Machine-learning estimates:

Ca<sub>2</sub>SiO<sub>4</sub> (Pnma), (100) surface plane; ML-r2SCAN meta-GGA; ionization potential (IP) 4.5 eV
Pb<sub>4</sub>GeS<sub>5</sub> (I4), P-for-S substitution (PS), in the growth that favours it most; ML-r2SCAN+rVV10 with HSE06 band edges (remark: further charges may be stable); formation energy ΔE<sub>f</sub> with the Fermi level at the center of the bandgap 0.4 eV
(Al<sub>2</sub>O<sub>3</sub>)<sub>0.418</sub>(MgO)<sub>0.383</sub>(SiO<sub>2</sub>)<sub>0.199</sub> glass; ML-r2SCAN meta-GGA (remark: a learned potential made the glass); energy of formation (E<sub>form</sub>) -3.0 eV atom⁻¹
ZrNi<sub>2</sub>Si<sub>2</sub>/InAs(001) Schottky junction; ML-r2SCAN meta-GGA; specific interfacial energy 0.9 J m-2
Si<sub>15</sub>As<sub>9</sub>Te<sub>76</sub> glass (at.%); an ML model of a learned potential; dens. 5.0 g cm⁻³
Cs<sub>3</sub>SCl (Pnma); ML-r2SCAN meta-GGA; electron effective mass m* 0.4 mₑ
BaIn<sub>2</sub>Bi<sub>2</sub>Se (Pnma); ML-r2SCAN+rVV10; predicted VBM–CBM gap 0.0 eV
a-MgO in contact with 4H-SiC; ML-r2SCAN with hybrid band edges (remark: a learned potential made the glass; this method failed a lab check); electron injection barrier -0.2 eV
V<sub>2</sub>C/Si(001) Schottky junction; ML-r2SCAN meta-GGA; specific interfacial energy 1.5 J m-2
(B<sub>2</sub>O<sub>3</sub>)<sub>0.37</sub>(ZnO)<sub>0.548</sub>(ZrO<sub>2</sub>)<sub>0.082</sub> glass; ML-r2SCAN+rVV10 (remark: a learned potential made the glass); formation energy relative to the pure elements -2.3 eV atom⁻¹
Li<sub>2</sub>TiN<sub>2</sub> (P-3m1), temperature: 300; ML-r2SCAN meta-GGA; direction-averaged phonon thermal conductivity of the isotopically pure crystal at 300 K from the Boltzmann transport equation with r2SCAN 8 W/mK
Li<sub>4</sub>WO<sub>5</sub> (I4/m), Ce-for-Li substitution (CeLi), in the growth that favours it most; ML-r2SCAN with HSE06 band edges (remark: further charges may be stable); formation energy ΔE<sub>f</sub> with the Fermi level at the center of the bandgap -0.8 eV
Ge(SO3)2 (Pa-3), O vacancy; ML-r2SCAN with HSE06 band edges (remark: further charges may be stable); ε(0/+1) − E<sub>v</sub> 2.4 eV
Mg0.0625Zn0.9375O/In0.25Ga0.75N on Al0.375Ga0.625N(10−10); ML-HSE06 with spin–orbit coupling (remark: this method failed a lab check); CBO (In<sub>0.25</sub>Ga<sub>0.75</sub>N relative to Mg<sub>0.0625</sub>Zn<sub>0.9375</sub>O) -0.4 eV
SnS<sub>2</sub>(0001) [P-3m1] contacted by YPt<sub>2</sub>(111) [Fd-3m]; ML-r2SCAN+rVV10 with HSE06 band edges (remark: this method failed a lab check); Schottky barrier to the conduction band 0.5 eV
Si<sub>3</sub>O<sub>4</sub> (C2); ML-r2SCAN meta-GGA; electron effective mass m* 1.0 mₑ
ZrNi<sub>4</sub>Ge (F-43m), Ge_Zr + Zr_Ge antisite pair, charge: 0; ML-r2SCAN meta-GGA; ΔE for site exchange of a nearby atom pair 0.9 eV
In<sub>7</sub>BAs<sub>8</sub>S<sub>32</sub> (P-1); ML-r2SCAN+rVV10; G 11 GPa
ordered Mo<sub>0.5</sub>W<sub>0.5</sub>O<sub>3</sub> (R-3); ML-r2SCAN meta-GGA (remark: without LO-TO splitting); ω<sub>max</sub>(Γ) 1017 cm^-1
Ru(10-11)/phosphorene monolayer; ML-r2SCAN+rVV10 with HSE06 band edges (remark: this method failed a lab check); Schottky barrier to the conduction band 0.6 eV
BSc<sub>3</sub>O<sub>6</sub> (R3m); ML-r2SCAN+U; formation energy from the elements -3.6 eV atom⁻¹
SrCuCrS<sub>3</sub> (Cmcm), (111) surface plane, from the bulk band edges; ML-r2SCAN+rVV10; ionization potential (IP) 4.6 eV
Ge<sub>18</sub>Si<sub>46</sub>Sb<sub>9</sub>Te<sub>27</sub> glass (at.%); ML-r2SCAN+rVV10 (remark: a learned potential made the glass); formation energy relative to the pure elements 0.1 eV atom⁻¹
La<sub>3</sub>Cr<sub>2</sub>SeS<sub>2</sub> (Imm2); ML-r2SCAN+rVV10; plasma frequency ω<sub>p</sub> 1.9 eV
Li<sub>2</sub>Se(110) [Fm-3m] on a SrZn<sub>2</sub>As<sub>2</sub>(10-11) [P-3m1] substrate; ML-r2SCAN+rVV10 with HSE06 band edges; VBO (Li<sub>2</sub>Se relative to SrZn<sub>2</sub>As<sub>2</sub>) -2.0 eV
Ba2Sr6NCl3F12 (C2/m); ML-r2SCAN meta-GGA (remark: without LO-TO splitting); ω<sub>max</sub>(Γ) 544 cm^-1
HgPbP14 (Pnma), Ga on P's site; ML-HSE06 hybrid DFT (remark: further charges may be stable); acceptor ionization energy (-1/0) 1.0 eV
a-SiO<sub>2</sub>/(Tc,B)O<sub>x</sub>/a-HfO<sub>2</sub> (Tc:B = 75:25 in the interlayer); ML-r2SCAN meta-GGA (remark: a learned potential made the glass; this method failed a lab check; the HfO2 is largely crystalline); change in threshold voltage -0.22 V
SrIn<sub>2</sub>S<sub>4</sub> (Fddd), N-for-S substitution (NS), in the growth that favours it most; ML-r2SCAN+rVV10 with HSE06 band edges (remark: further charges may be stable); formation energy ΔE<sub>f</sub> with the Fermi level at the center of the bandgap 2.9 eV
Al2Ag2S7 (P3c1), (0001) surface, from the bulk band edges; ML-HSE06 hybrid DFT; ionization potential (IP) 5.7 eV
Na<sub>6</sub>CdF<sub>8</sub> (Fm-3m); ML-HSE06 hybrid DFT; predicted VBM–CBM gap 7.0 eV
MoHoO4Br (No. 12), Mg replacing Ho (Mg_Ho); ML-r2SCAN with HSE06 band edges (remark: further charges may be stable; 4f levels left out); acceptor ionization energy (-1/0) 0.9 eV